All results below come from a machine-learned surrogate that estimates what the named method would give; none is a calculation or measurement. Some random noise has been added.

The ML-predicted r2SCAN data give the work of separation (relaxed, with the impurity staying on whichever surface gives the lower energy) for a film of Pb(001) on X2 oxyorthosilicate-type Y2SiO5(001) with O at a coverage of 1.08 ML at the interface (remark: not checked against measurements) as 0.7 J/m².
[ML-predicted r2SCAN+rVV10] The work of adhesion (energy per area to part the interface into relaxed surfaces, leaving the impurity where the energy is lower) for rock salt-type ZrC(001) coated with NiAl(110), with a sheet density of 7.5e14 O atoms per cm² at the boundary (remark: this method has passed no lab check, and failed one on pairs that react) is 1.01 J/m2.
Our ML-predicted r2SCAN+rVV10 estimate of the separation energy per unit area (after relaxation, impurity kept on the side that minimizes the energy) for the interface between Ce(111) and rock salt-type ZrC(001) containing 1.25 ML of O (remark: this method has passed no lab check, and failed one on pairs that react) is 1.2 J/m2.
Within the ML-predicted r2SCAN approximation, the separation energy per unit area (after relaxation, impurity kept on the side that minimizes the energy) for the interface between Re(0001) and tugarinovite-type MoO2(-101) containing F impurities at 2.5e14 cm⁻² (remark: not checked against measurements) takes the value 1.9 J/m².
Next is an overlayer of TiN(001) on CaF2(110) (fluorite structure) with 6.0e14 atoms/cm² of N at the buried interface (remark: this method failed a lab check: a work of adhesion's change between two substrates), where ML-predicted r2SCAN+rVV10 puts the relaxed work of separation (impurity left on the energetically preferred surface) at 0.8 J/m2.
The ML-predicted r2SCAN+rVV10 prediction for the work of separation after relaxation of an interface holding a sheet density of 1.2e15 H atoms per cm² between RuAl(110) and fluorite-type CaF2(110) (remark: this method failed a lab check: a work of adhesion's change between two substrates) is 0.6 J/m².
In the ML-predicted r2SCAN description of the interface between Ca(001) and Hf-ended HfB2(0001) (aluminium diboride structure) containing N at 0.83 monolayer coverage (remark: not checked against measurements), the relaxed film-substrate work of separation is 2.37 J/m².
Applied to Ir(111) on V-ended VB2(0001) (aluminium diboride structure) with Cl at 3/4 monolayer coverage where the two meet (remark: not checked against measurements), ML-predicted r2SCAN gives the relaxed adhesion energy (work per area to split the interface, minimized over which surface keeps the impurity) as 0.32 J/m2.
